In place of calculations or measurements, all entries below give a machine-learned model's estimate of what the named method would yield. Some random noise has been added.

Note on a layer of V(110) on a substrate of LiTaO₃(101̄0) (lithium niobate structure) with a sheet density of 9.2e14 manganese atoms per cm² sandwiched between them (remark: not checked against measurements): relaxed separation energy per unit area with ML-predicted DFT-r2SCAN is 1.6 J/m².
Q: What is the ML-predicted r²SCAN+rVV10 relaxed work of adhesion for an overlayer of W(110) on Pd₂Si(0001) (Fe2P structure) with 0.64 ML of zirconium at the buried interface (remark: this method has passed no lab check, and failed one on pairs that react)? A: 3.97 J/m².
For the film-substrate work of separation (including relaxation, with the impurity remaining on the surface where it is more stable) for a layer of Ag(111) on a substrate of W-terminated WC(0001) (tungsten carbide structure) with a sheet density of 9.8e14 oxygen atoms per cm² sandwiched between them (remark: this method has passed no lab check, and failed one on pairs that react), the ML-predicted r²SCAN+rVV10 value is 0.7 J/m².
The work of adhesion (energy per area to part the interface into relaxed surfaces, leaving the impurity where the energy is lower) obtained with ML-predicted r²SCAN+rVV10 for Al₃Sc(111)/YOF(0001) (rhombohedral oxyfluoride structure) with silicon at an areal density of 11.5 nm^-2 between film and substrate (remark: this method failed a lab check: a work of adhesion's change between two substrates) is about 0.5 J/m².
The predicted relaxed work of separation (impurity left on the energetically preferred surface) for a layer of Pt(001) on a substrate of In₂O₃(0001) (corundum structure) with nitrogen at a dose of 2.5e14 cm^-2 sandwiched between them (remark: this method failed a lab check: a work of adhesion's change between two substrates), using ML-predicted r²SCAN+rVV10, is about 1.3 J/m².
For the Ir(111)/RuO₂(110) (rutile structure) interface after the addition of 1.4e15 nitrogen atoms per square centimetre (remark: this method has passed no lab check, and failed one on pairs that react), the relaxed work of separation (impurity left on the energetically preferred surface) at the ML-predicted r²SCAN+rVV10 level of theory is 0.25 J/m².
For an interface holding an amount of oxygen equivalent to 1/2 ML between Ag(001) and PtCoO₂(011̄2) (delafossite structure) (remark: this method has passed no lab check, and failed one on pairs that react), we find the ML-predicted r²SCAN+rVV10 interfacial work of separation (both surfaces relaxed, impurity retained by the one that binds it more strongly) to be about 1.6 J/m².
Result for the In(101)/ZrC(110) (rock salt structure) junction incorporating 7.5 atoms/nm² of carbon (remark: this method has passed no lab check, and failed one on pairs that react), ML-predicted r²SCAN+rVV10 level, relaxed separation work (lower of the values for leaving the impurity on the film or on the substrate): about 0.55 J/m².
If you need the work of separation after relaxation for In(101) on ZrO₂(111) (baddeleyite structure) with 6.7 atoms of boron per square nanometre trapped beneath the film (remark: not checked against measurements), ML-predicted DFT-r2SCAN gives 0.4 J/m².
With the ML-predicted DFT-r2SCAN functional, the relaxed work of adhesion for an interface holding nitrogen at a dose of 1.1e15 cm^-2 between Mg(0001) and LaB₆(111) (calcium hexaboride structure) (remark: not checked against measurements) works out to 1.98 J/m².
ML-predicted r²SCAN+rVV10 | the Cu₃Au(111)/TiO₂(110) (rutile structure) interface with chlorine at 0.12 monolayer coverage (remark: this method failed a lab check: a work of adhesion's change between two substrates) | work of separation after relaxation | about 1.0 J/m²
According to ML-predicted r²SCAN+rVV10, the work of separation after relaxation for CuPd(110) in contact with PdCoO₂(011̄2) (delafossite structure) across an interface containing 1.4e15 atoms/cm² of zirconium (remark: this method has passed no lab check, and failed one on pairs that react) equals about 2.0 J/m².
